Rough figures, taken from calculations and perturbed at random

{"formula": "monoclinic zirconium dioxide", "sg": "P2_1/c, No. 14", "case": "(Ti_Zr–Y_Zr) defect complex", "xc": "approximate hybrid DFT (HSE06)", "binding energy of the complex (isolated defects minus complex) for neutral pair from neutral constituents [eV]": 0.42}
{"formula": "ordered Hf0.5Zr0.5O2", "sg": "Pc, No. 7", "case": "(Mg_Hf–V_O) defect complex, ordered alloy", "xc": "approximate hybrid DFT (HSE06)", "(-4/-2) level relative to the valence band maximum [eV]": 5.23}
{"formula": "silicon", "case": "(Ga_Si–Fe_i) defect complex", "xc": "approximate hybrid DFT (HSE06)", "binding energy of the complex (isolated defects minus complex) for (Ga_Si–Fe_i)^+1 from Ga_Si^-1 + Fe_i^+1 + h⁺ [eV]": 0.83}
{"formula": "theta-aluminum oxide", "case": "Si_Al", "xc": "approximate hybrid DFT (HSE06)", "(-1/+1) level relative to the valence band maximum [eV]": 6.16}
{"formula": "HfO2", "sg": "Pca21", "case": "N on O's site next to Sr on Hf's site", "xc": "approximate hybrid DFT (HSE06)", "(-2/-1) level relative to the valence band maximum [eV]": 2.49}
{"formula": "monoclinic gallium(III) oxide", "case": "(C_O–Si_Ga) defect complex", "xc": "approximate hybrid DFT (HSE06)", "binding energy of the complex (isolated defects minus complex) for (C_O–Si_Ga)^0 from C_O^-1 + Si_Ga^+1 [eV]": 0.57}
{"formula": "SiC", "sg": "P63mc", "case": "Co migration by the interstitial mechanism, 4H, charge 0, unpaired electrons: 1", "xc": "approximate DFT (r2SCAN)", "migration barrier in the (0 0 1) plane [eV]": 2.05}
{"formula": "wurtzite GaN", "sg": "P63mc", "case": "Ca on Ga's site next to Li on Ga's site", "xc": "approximate hybrid DFT (HSE06)", "remark": "the host may rearrange around Ca_Ga–Li_Ga(+1)", "binding energy of the complex (isolated defects minus complex) for (Ca_Ga–Li_Ga)^+1 from Ca_Ga^0 + Li_Ga^+1 [eV]": 1.41}
{"formula": "aluminum nitride", "case": "Sn_Al", "xc": "approximate hybrid DFT (HSE06)", "(-1/+1) level relative to the valence band maximum [eV]": 4.55}
{"formula": "α-quartz silica", "case": "(Mg_Si–K_i) defect complex", "xc": "approximate hybrid DFT (HSE06)", "binding energy of the complex (isolated defects minus complex) for (Mg_Si–K_i)^-1 from Mg_Si^-2 + K_i^+1 [eV]": 2.96}
{"formula": "rutile germania", "sg": "P4_2/mnm, No. 136", "case": "(Al_Ge–N_O) defect complex", "xc": "approximate hybrid DFT (HSE06)", "binding energy of the complex (isolated defects minus complex) for E_F at the CBM [eV]": -0.98}
{"formula": "gallium arsenide", "case": "beryllium interstitial migration, +2 charge state", "xc": "approximate DFT (r2SCAN)", "E_m (3D) [eV]": 0.59}
{"formula": "zinc selenide", "case": "chromium interstitial migration, +1 charge state, unpaired electrons: 5", "xc": "approximate hybrid DFT (HSE06)", "E_m (3D) [eV]": 0.97}
{"formula": "ordered zinc-blende Si0.5Ge0.5", "sg": "F-43m, No. 216", "case": "zinc interstitial migration, neutral", "xc": "approximate DFT (r2SCAN)", "E_m (3D) [eV]": 1.06}
{"formula": "beta-silicon nitride", "case": "(B_Si–Ge_Si) defect complex", "xc": "approximate hybrid DFT (HSE06)", "(-1/0) level relative to the valence band maximum [eV]": 0.72}
{"formula": "c-indium(III) oxide", "case": "(C_O–F_O) defect complex", "xc": "approximate hybrid DFT (HSE06)", "remark": "C_O–F_O(+7) may not be converged; the host may rearrange around C_O–F_O(+5); C_O–F_O(+5) may not be converged", "(+5/+7) level relative to the valence band maximum [eV]": 0.86}
{"formula": "Pt", "sg": "Fm-3m", "case": "Cu migration by the vacancy mechanism, fcc, on Pt's site, paired with a vacancy of Pt", "xc": "approximate DFT (r2SCAN)", "E_m (3D) [eV]": 1.53}
{"formula": "IGZO", "sg": "P2/m, No. 10", "case": "(Li_Zn–N_O) defect complex, ordered alloy", "xc": "approximate hybrid DFT (HSE06)", "binding energy of the complex (isolated defects minus complex) for neutral pair from neutral constituents [eV]": 0.33}
{"formula": "cubic Sc2O3", "sg": "Ia-3", "case": "Al on Sc's site next to F on O's site", "xc": "approximate hybrid DFT (HSE06)", "binding energy of the complex (isolated defects minus complex) for neutral pair from neutral constituents [eV]": 0.11}
{"formula": "zinc oxide", "case": "(Al_Zn–H_i) defect complex", "xc": "approximate hybrid DFT (HSE06)", "binding energy of the complex (isolated defects minus complex) for (Al_Zn–H_i)^+2 from Al_Zn^+1 + H_i^+1 [eV]": -0.81}